Compound; Theory; Remark; Formation energy per atom [eV per atom]
melt-quenched amorphous Si₀.₈₈Ga₀.₁₂OxNy (N/(N+O) = 0.36); ML-DFT (r2SCAN); a learned potential made the glass; -2.1
a-Ge₂₃As₁₇Se₅₀S₁₀; ML-r2SCAN+D3; a learned potential made the glass; -0.1
a-Sb₂₀Ga₁₅Te₆₅; ML-r2SCAN+D3; a learned potential made the glass; -0.1
amorphous 53.5Al₂O₃–21.9Ta₂O₅–24.6SiO₂ (mol%); ML-DFT (r2SCAN); a learned potential made the glass; -3.0
amorphous 40Y₂O₃–20Sc₂O₃–30.4SiO₂–9.6TiO₂ (mol%); ML-DFT (r2SCAN); a learned potential made the glass; -3.5
a-Ga₉Sb₄Ge₇₉S₈; ML-r2SCAN+D3; a learned potential made the glass; -0.1
a-Mg₀.₆₅Si₀.₂₅Ti₀.₁O₁.₁₇₆N₀.₁₁₆; ML-DFT (r2SCAN); a learned potential made the glass; -2.8
amorphous Si90Mg10 oxynitride with 6% N; ML-DFT (r2SCAN); a learned potential made the glass; -2.8
amorphous 83SiO₂–17Y₂O₃ (mol%); ML-DFT (r2SCAN); a learned potential made the glass; -3.2
amorphous Sb38As21Se41; ML-r2SCAN+D3; a learned potential made the glass; -0.1
amorphous 57SiO₂–36MgO–7SrO (mol%); ML-DFT (r2SCAN); a learned potential made the glass; -3.0
a-Ti₀.₆₆Si₀.₃₄O₁.₇₁₄N₀.₁₉; ML-DFT (r2SCAN); a learned potential made the glass; -2.7